Surrogate-model predictions

compound	symmetry	case	functional	remark	result
SiC	P63mc	Fe hopping via vacancies, 4H, on C's site, paired with a vacancy of C, charge 0	ML-estimated r2SCAN	-	diffusion barrier 4.73 eV
rutile TiO2	-	Fe on Ti's site next to Si on O's site	ML-estimated HSE06	-	binding energy (positive if they attract) (Fe_Ti(-1) + Si_O(-1) → Fe_Ti–Si_O(-2)) 0.41 eV
baddeleyite (ZrO2)	-	substitutional potassium on the zirconium sublattice next to an extra, interstitial chlorine atom	ML-HSE06	-	binding energy of the pair in charge state -3 0.78 eV
HfZrO4	Pc	V_Hf-V_Zr pair, an ordered alloy	ML-predicted HSE06	shallow levels aren't counted	energy of the 0/-1 transition below the conduction band bottom 4.12 eV
fluorite CaF2	-	interstitial Cr in charge state +2	surrogate HSE06	-	activation energy for migration 1.54 eV
GaSb	F-43m	interstitial F atoms carrying total charge +1, zinc-blende	ML-r2SCAN	-	diffusion barrier 0.92 eV
C	Fd-3m	Mn on interstitial sites with charge +2, diamond-cubic	ML-estimated HSE06	-	rate-limiting migration barrier 1.97 eV
2H-MoS2	P63/mmc	W at a Mo site beside In on the Mo site	estimated HSE06	shallow levels aren't counted	transition level above valence band (-1/-2) 0.46 eV
hexagonal La2O3	-	+1 state of Ga substituting O and migrating via a O vacancy	surrogate HSE06	-	migration enthalpy 1.61 eV
zinc-blende CdTe	-	N on Te moving with a neighbouring V_Te, q = 0	ML-r2SCAN	-	kinetic barrier to long-range diffusion 1.77 eV
InGaZnO4	P2/m	1NN complex of substitutional Hf on the In site with substitutional Lu on the Zn site, an ordered alloy	ML-estimated HSE06	-	binding energy when E_F lies at mid-gap -0.11 eV
zinc-blende AlAs	-	He_i in charge state 0	surrogate r2SCAN	-	migration enthalpy 0.82 eV
wurtzite ZnO	-	Zn-on-O substitution immediately neighbouring the N_O substitutional defect	surrogate HSE06	-	binding energy (positive if they attract) (between neutral defects) 1.78 eV
rutile germanium dioxide	P4₂/mnm	interstitial vanadium diffusion, 1+ charge state	ML-estimated DFT-r2SCAN	-	migration barrier 1.04 eV
zinc-blende InP	-	Nb on In's site next to interstitial C	surrogate HSE06	-	charge-conserving binding energy for Nb_In(+2) + C_i(0) → Nb_In–C_i(+2) 0.66 eV
cubic Y2O3	-	In_Y-Mg_Y pair	ML-HSE06	shallow levels aren't counted	transition level above valence band (+1/0) 0.91 eV